Rough figures, taken from calculations and perturbed at random

GaAs, silicon–indium defect pair (Si_{Ga}–In_{Ga}) / approximate HSE06 / binding energy (> 0 is attractive) for In_{Ga}⁰ + Si_{Ga}¹⁺ → (In_{Ga}–Si_{Ga})¹⁺: -0.21 eV
cubic Sc2O3 (space group Ia-3), hydrogen–silicon defect pair (H_{i}–Si_{Sc}) / approximate HSE06 / binding energy (> 0 is attractive) for Si_{Sc}¹⁺ + H_{i}¹⁻ → (Si_{Sc}–H_{i})⁰: 0.23 eV
rutile TiO2 (space group P42/mnm), fluorine atom occupying an oxygen lattice site (F_{O}) / approximate HSE06 (remark: sensitive to the host's soft mode) / ε(1+/0) − E_v: 3.2 eV
rhombohedral YOF (space group R-3m), V_{Y}-mediated Be_{Y} diffusion, -4 charge state / approximate r2SCAN (remark: The guest and the vacancy have formal charges of one sign, so they may repel, and be kept together only by the definition; The lowest form's or the saddle's largest moves, in the smaller cell and then in HSE06, add up to over 0.8 Å, so HSE06's value is less sure) / migration energy in the (0 0 1) plane: 2.72 eV
monoclinic HfO2 (space group P21/c), scandium–sulfur defect pair (Sc_{Hf}–S_{O}) / approximate HSE06 (remark: the host may rearrange around S_O–Sc_Hf(+7); S_O–Sc_Hf(+7) may not be converged; S_O–Sc_Hf(+5) may not be converged; a level of S_O–Sc_Hf may be missing) / ε(7+/5+) − E_v: -0.06 eV
β-Ga2O3 (space group C2/m), Fe on Ga's site next to Mg on Ga's site / approximate HSE06 / binding energy (> 0 is attractive) for Fe_{Ga}⁰ + Mg_{Ga}⁰ → (Fe_{Ga}–Mg_{Ga})⁰: 0.27 eV
wurtzite GaN (space group P63mc), Li on Ga's site next to P on N's site / approximate HSE06 (remark: Li_Ga–P_N(+4) can rearrange into a lower defect; Li_Ga–P_N(+4) has rearranged away from the named sites; Li_Ga–P_N can rearrange into a lower defect) / binding energy (> 0 is attractive) for Li_{Ga}¹⁺ + P_{N}¹⁺ + 2 h⁺ → (Li_{Ga}–P_{N})⁴⁺: 4.54 eV
cubic Y2O3 (space group Ia-3), zirconium–zirconium defect pair (Zr_{Y}–Zr_{Y}) / approximate HSE06 / binding energy (> 0 is attractive) for Zr_{Y}¹⁻ + Zr_{Y}¹⁻ → (Zr_{Y}–Zr_{Y})²⁻: -0.28 eV
wurtzite AlN (space group P63mc), C on N's site next to C on N's site / approximate HSE06 / binding energy (> 0 is attractive) for neutral pair from neutral constituents: 0.64 eV
4H-SiC (space group P63mc), B on Si's site next to B on Si's site / approximate HSE06 / acceptor ionization energy (0/1-): 1.05 eV
ZnTe, tin hopping between interstitial positions, +2 charge state / approximate HSE06 / migration barrier for 3D percolation: 1.03 eV
Ge (space group Fd-3m), Al migration by the interstitial mechanism, diamond-cubic, charge +1 / approximate r2SCAN / migration barrier for 3D percolation: 1.03 eV